Compound & Space group & Case & Functional & Remark & Result \\
\hline
Al$_3$As$_3$Br$_{21}$Cs$_3$CuK & #149 & - & ML-r2SCAN+U+rVV10 & - & hole eff. mass 18.3 m_0 \\
MgSe (magnesium selenide) & #225 & phosphorus replacing selenium & an ML model of the study of a defect (r2SCAN, against HSE06's band edges, with one trapped carrier's self-interaction removed) & further charges may be stable & mid-gap defect formation energy in the most favourable chemical-potential limit 0.73 eV \\
titanium niobium sulfide (Ti$_4$NbS$_8$) & #166 & - & ML-DFT-PBEsol & - & intrinsic resistivity at 300 K 81 μΩ-cm \\
film of largely disordered Zr$_3$Zn on amorphous Al$_2$O$_3$ & - & - & ML-DFT-r2SCAN & a learned potential made the glass; this method failed a lab check & WF_eff 3.67 eV \\
junction between NaTaO$_3$ and KTaO$_3$, strained to K$_{0.5}$Na$_{0.5}$TaO$_3$ (001) & - & - & an ML model of a dielectric-dependent hybrid+SOC & this method failed a lab check & E$_c$(second layer) - E$_c$(first layer) -0.37 eV \\
ruthenium niobium oxide (RuNbO$_4$) & #109 & (110) facet & ML-DFT-r2SCAN & - & work function φ 5.85 eV \\
Ba2NbO3N & Cmcm & - & ML-DFT-r2SCAN & - & electron band mass 0.37 m_0 \\
Cu$_2$GeO$_8$Zn$_5$ & #123 & - & ML-DFT-HSE06 & - & ε$_∞$ 4.22 \\
InAs0.5P0.5/Al0.3125Ga0.6875As0.125Sb0.875 on InAs(110) & - & - & ML-HSE06+SOC & this method failed a lab check & E$_c$(second layer) - E$_c$(first layer) 0.91 eV \\
junction between GaAsP (6.25% P) and InAs, strained to GaAs (001) & - & - & ML-HSE06+SOC & this method failed a lab check & E$_c$(second layer) - E$_c$(first layer) -0.62 eV \\
C$_3$H$_{10}$PI & #11 & - & ML-r2SCAN+rVV10 & - & estimated energy band gap 4.57 eV \\
barium indium selenide (Ba$_5$In$_2$Se$_8$) & #42 & - & ML-DFT-HSE06 & - & estimated energy band gap 2.79 eV \\
Al-ended Ti$_2$AlC(0001) (211 MAX structure) covered by Cu(001) & - & - & ML-r2SCAN+rVV10 & this method failed a lab check & ideal work of separation 3.42 J/m² \\
amorphous Sb53As10Se37 & - & - & ML-r2SCAN+rVV10 & a learned potential made the glass & density 5.58 g/cm3 \\
amorphous silicon-tellurium-selenium (23 at.% Si, 23 at.% Te and 54 at.% Se) & - & - & ML-r2SCAN+D3 & a learned potential made the glass & estimated energy gap excluding band tails 1.64 eV \\
ScPd$_2$Ga on a 3C-SiC(100) substrate & - & - & ML-r2SCAN with HSE06 band edges & this method failed a lab check & n-SBH 0.53 eV \\
amorphous La$_{0.6}$Ca$_{0.4}$O$_{1.3}$ in contact with In$_2$AsP & - & - & ML-r2SCAN with hybrid band edges & a learned potential made the glass; this method failed a lab check & E$_c$(insulator) - E$_c$(semiconductor) 2.72 eV \\
Ca4YbIn2TeO3F15 & P3 & - & ML-DFT-HSE06 & - & estimated energy band gap 3.63 eV \\
VB(101) (CrB structure) covered by Co(0001) & - & - & ML-r2SCAN+rVV10 & this method failed a lab check & ideal work of separation 4.46 J/m² \\
Ca2V7S18 & P-1 & - & ML-DFT-r2SCAN & without LO-TO splitting & highest Γ-point phonon frequency 490 cm-1 \\
a-Zn$_{16.8}$Si$_{13.1}$W$_{5.6}$Ga$_{1.9}$O$_{62.6}$ & - & - & ML-r2SCAN with HSE06's shift & a learned potential made the glass; this method failed a lab check & estimated Tauc gap 4.44 eV \\
VIr$_3$ on an AlGaN$_2$(10$\bar{1}$0) substrate & - & - & ML-DFT-r2SCAN & - & γ$_{int}$ 2.49 J/m² \\
tin manganese oxide (Sn$_2$MnO$_4$) & #70 & - & ML-DFT-r2SCAN & - & ε$_∞$ 5.27 \\
cadmium beryllium sulfide (Cd$_3$BeS$_4$) & #121 & - & ML-DFT-r2SCAN & - & estimated energy band gap 2.15 eV \\